Machine-learning estimates, not calculations

surrogate r2SCAN+rVV10 run on Al3Sc(111) bonded to YTaO4(010) (remark: this method failed a lab check: a work of adhesion's change between two substrates) finished: work of separation = 1 J/m²
surrogate r2SCAN+rVV10 run on YAg(110) [Pm-3m]/GeO2(10-10) [P3121] (remark: this method failed a lab check: work of separation) finished: work of separation = 3.6 J/m²
surrogate r2SCAN+rVV10 run on TaC(100) [Fm-3m]/Cu2O(110) [Pn-3m] (remark: this method failed a lab check: work of separation) finished: work of separation = 1.7 J/m²
surrogate r2SCAN+rVV10 run on P-421c Pd4S(110) on Fm-3m Au(111) finished: work of separation = 2.6 J/m²
surrogate r2SCAN+rVV10 run on Pm-3m MgAu(110) on P3121 BaZnO2(10-10) (remark: this method failed a lab check: work of separation) finished: work of separation = 1.4 J/m²
surrogate r2SCAN+rVV10 run on Fm-3m KI(100) on P-43m Cu3NbSe4(100) finished: work of separation = 0.5 J/m²
surrogate r2SCAN+rVV10 run on Ni3Se2(01-12) [R32]/V2AlC(10-10) [P63/mmc] finished: work of separation = 1.5 J/m²
surrogate r2SCAN+rVV10 run on PtTe2(0001) [P-3m1]/Sb2TeSe2(0001) [R3m] (remark: this method failed a lab check: work of separation) finished: work of separation = 0.4 J/m²
surrogate r2SCAN+rVV10 run on Sr(111) bonded to YPO4(100) (remark: this method failed a lab check: a work of adhesion's change between two substrates) finished: work of separation = 1 J/m²
surrogate r2SCAN+rVV10 run on Nb3S4(10-10) [P63/m]/Ge(111) [Fd-3m] (remark: this method failed a lab check: work of separation) finished: work of separation = 1.5 J/m²
surrogate r2SCAN+rVV10 run on TiC(100) [Fm-3m]/GeSe(001) [Pnma] (remark: this method failed a lab check: work of separation) finished: work of separation = 0.7 J/m²
surrogate r2SCAN+rVV10 run on GaSb(111)A [F-43m]/Ag2BaS2(0001) [P-3m1] finished: work of separation = 0.7 J/m²